Surrogate-model predictions

{"compound": "P63/mcm Hf5Al3N(0001) on R-3m La2GeI2(0001)", "method": "ML-estimated r²SCAN+rVV10", "remark": "this method failed a lab check: work of separation", "interfacial work of separation [J/m^2]": 1}
{"compound": "Cmcm TaB(010) on P-3m1 MgCl2(0001)", "method": "ML-estimated r²SCAN+rVV10", "remark": "this method failed a lab check: work of separation", "interfacial work of separation [J/m^2]": 0.6}